| Formula | Symmetry | Method | Result |
|---|---|---|---|
| AlTaB | Cmcm | ML-DFT-r2SCAN | interband ε2 at 1 eV 14.7 |
| Ba8Nb4GeO20 | P-3c1 | ML-DFT-r2SCAN | average sound velocity 3.37 km s⁻¹ |
| VBiSe4 | P2/m | ML-r2SCAN+rVV10 | volume per atom 25.0 A^3/atom |
| Sr3As2Zn4 | C2/m | ML-DFT-r2SCAN | abs. cross section per particle volume (small sphere in water, 700–1350 nm) 5.69 μm²/μm³ |